Surrogate-model predictions

| formula | symmetry | case | method | remark | result |
|---|---|---|---|---|---|
| monoclinic HfO₂ | - | C–Re complex (C(O)–Re(Hf)) | ML-predicted HSE06 hybrid DFT | shallow levels aren't counted | transition level above valence band (+3/+1) 2.3 eV |
| alpha-quartz GeO₂ | - | Mg–Si complex (Mg(Ge)–Si(O)) | ML-predicted HSE06 hybrid DFT | shallow levels aren't counted | transition level above valence band (+2/0) 3.16 eV |
| alpha-Al2O3 | R-3c | La on Al's site next to P on O's site | ML-HSE06 hybrid DFT | shallow levels aren't counted | transition level above valence band (+1/0) 3.31 eV |